ML-r²SCAN shifted to the HSE06 gap predicts that Cs3RbK2F6 (C2/m) has a direct absorption at 589 nm of 0.0 per μm.
ML-r²SCAN+rVV10 shifted to the HSE06 gap predicts that C8H22I6O2Pb (P21/c) has a direct absorption at 589 nm of 0.0 per μm.
ML-r²SCAN shifted to the HSE06 gap predicts that tetragonal cesium gallium hydride CsGaH4 (I4_1/amd) has a direct absorption at 589 nm of 0.0 per μm.
ML-r²SCAN shifted to the HSE06 gap predicts that La2NTeF (I-4m2) has a direct absorption at 589 nm of 0.1 per μm.
ML-r²SCAN+rVV10 shifted to the HSE06 gap predicts that Cs2Hf3Sc2S5O5 (P63/m) has a direct absorption at 589 nm of 0.0 per μm.
ML-r²SCAN shifted to the HSE06 gap gives monoclinic SeCrO4 (Cc) a direct absorption at 589 nm of 0.1 per μm.
ML-r²SCAN shifted to the HSE06 gap predicts that orthorhombic ZnAl2SiN4 (Cmc2_1) has a direct absorption at 589 nm of 0.0 per μm.
ML-r²SCAN+rVV10 shifted to the HSE06 gap gives cubic strontium tin phosphide Sr4SnP4 (P-43n) a direct absorption at 589 nm of 2.3 per μm.
ML-r²SCAN shifted to the HSE06 gap predicts that triclinic C2OP2 (P1) has a direct absorption at 589 nm of 0.0 per μm.
ML-r²SCAN+rVV10 shifted to the HSE06 gap gives monoclinic SbSeS (P2_1) a direct absorption at 589 nm of 8.3 per μm.
ML-r²SCAN shifted to the HSE06 gap gives rhombohedral calcium hafnium nitride CaHfN2 (R-3m) a direct absorption at 589 nm of 0.3 per μm.
ML-r²SCAN shifted to the HSE06 gap gives monoclinic cesium sodium indium oxide Cs2Na3InO4 (P2_1/c) a direct absorption at 589 nm of 0.0 per μm.
ML-r²SCAN+rVV10 shifted to the HSE06 gap predicts that monoclinic K4HBrCl2 (P2/m) has a direct absorption at 589 nm of 0.0 per μm.
ML-r²SCAN+rVV10 shifted to the HSE06 gap predicts that monoclinic Th(CO4)(TeO3) (P2_1/c) has a direct absorption at 589 nm of 0.0 per μm.
ML-r²SCAN shifted to the HSE06 gap gives triclinic scandium zirconium oxide Sc2Zr5O13 (P1) a direct absorption at 589 nm of 0.0 per μm.
ML-r²SCAN shifted to the HSE06 gap predicts that orthorhombic PtOSe (I2_12_12_1) has a direct absorption at 589 nm of 4.9 per μm.
ML-r²SCAN+rVV10 shifted to the HSE06 gap predicts that orthorhombic HfH4CsN3 (Pnma) has a direct absorption at 589 nm of 0.0 per μm.
ML-r²SCAN shifted to the HSE06 gap predicts that tetragonal FrRb2SiF7 (P4/mbm) has a direct absorption at 589 nm of 0.0 per μm.
ML-r²SCAN shifted to the HSE06 gap predicts that orthorhombic Pb3(Lu3O7)(NO3) (Pnma) has a direct absorption at 589 nm of 0.0 per μm.
ML-r²SCAN shifted to the HSE06 gap predicts that BaAg(SeO3)2 (C2/c) has a direct absorption at 589 nm of 4.3 per μm.
ML-r²SCAN+rVV10 shifted to the HSE06 gap predicts that tetragonal CaCrTeO6 (P-4m2) has a direct absorption at 589 nm of 0.0 per μm.
ML-r²SCAN+rVV10 shifted to the HSE06 gap predicts that monoclinic ordered Sr1.2Ca0.8Sb2Se3S2 (P2_1/m) has a direct absorption at 589 nm of 4.5 per μm.
ML-r²SCAN shifted to the HSE06 gap + spin-orbit coupling predicts that monoclinic BiCl2Br (C2/m) has a direct absorption at 589 nm of 0.0 per μm.
ML-r²SCAN+U shifted to the HSE06 gap gives cubic Rb2GeVF6 (Fm-3m) a direct absorption at 589 nm of 0.0 per μm.
ML-r²SCAN+U shifted to the HSE06 gap predicts that triclinic MgFe(CO3)2 (P-1) has a direct absorption at 589 nm of 0.0 per μm.
ML-r²SCAN+rVV10 shifted to the HSE06 gap gives monoclinic C9H14P2O6 (P2_1) a direct absorption at 589 nm of 0.0 per μm.
ML-r²SCAN+rVV10 shifted to the HSE06 gap gives Sb2OSe2 (P-1) a direct absorption at 589 nm of 4.5 per μm.
ML-r²SCAN+rVV10 shifted to the HSE06 gap predicts that K5NaGaBiAs2 (P-1) has a direct absorption at 589 nm of 17.4 per μm.
ML-r²SCAN+rVV10 shifted to the HSE06 gap gives B12H10O2 (P-1) a direct absorption at 589 nm of 0.0 per μm.
ML-r²SCAN+rVV10 shifted to the HSE06 gap gives hexagonal B3H16C12N9 (P6_122) a direct absorption at 589 nm of 0.0 per μm.
ML-r²SCAN shifted to the HSE06 gap gives orthorhombic thallium barium oxide Tl2Ba2O5 (Pnma) a direct absorption at 589 nm of 3.2 per μm.
ML-r²SCAN shifted to the HSE06 gap + spin-orbit coupling gives orthorhombic AgZnI2Br (Cmcm) a direct absorption at 589 nm of 0.0 per μm.